Estimates for ideal, clean interfaces

ML-r²SCAN+rVV10 predicts that C2/c Ta6S(001) on Pnma TiSi(110) has an ideal work of separation of 4.23 J/m2.
ML-r²SCAN+rVV10 gives the Ta2Si(101)/TiGe2(111) interface an ideal work of separation of 3.85 J/m2.
ML-r²SCAN+rVV10 gives the IrO2(100)/BiPO4(10-10) interface (remark: this method failed a lab check: work of separation) an ideal work of separation of 1.54 J/m2.
ML-r²SCAN+rVV10 gives the ErSb(100)/BeS(100) interface (remark: this method failed a lab check: work of separation) an ideal work of separation of 0.93 J/m2.
ML-r²SCAN+rVV10 predicts that I41/amd Mo2N(101) on Fm-3m Ag(110) has an ideal work of separation of 2.8 J/m2.
ML-r²SCAN+rVV10 predicts that the Nb5N6(10-12)/AlF3(01-12) interface (remark: this method failed a lab check: work of separation) has an ideal work of separation of 1.08 J/m2.
ML-r²SCAN+rVV10 gives the HoRh(100)/ScVO4(101) interface (remark: this method failed a lab check: work of separation) an ideal work of separation of 2.26 J/m2.
ML-r²SCAN+rVV10 gives the PrH2(110)/TaAs2(10-1) interface an ideal work of separation of 1.46 J/m2.
ML-r²SCAN+rVV10 predicts that the PdCu3(100)/TaP(001) interface has an ideal work of separation of 4.34 J/m2.
ML-r²SCAN+rVV10 gives Ga(010) on RhSi(001) (FeSi structure) (remark: this method has passed no lab check, and failed one on pairs that react) an ideal work of separation of 2.16 J/m2.
ML-r²SCAN+rVV10 gives the NbGe2(10-10)/Nb(110) interface an ideal work of separation of 3.61 J/m2.
ML-r²SCAN+rVV10 predicts that the In(110)/bcc W(111) interface has an ideal work of separation of 3.06 J/m2.
ML-r²SCAN+rVV10 predicts that the Ni3P(110)/PdCu3(110) interface has an ideal work of separation of 2.87 J/m2.
ML-r²SCAN+rVV10 predicts that the ZrMo2O8(001)/PrScO3(100) interface has an ideal work of separation of 1.49 J/m2.
ML-r²SCAN+rVV10 gives the BaO(100)/SrSe(100) interface an ideal work of separation of 0.43 J/m2.
ML-r²SCAN+rVV10 gives the YRh2(100)/Au(111) interface an ideal work of separation of 3.13 J/m2.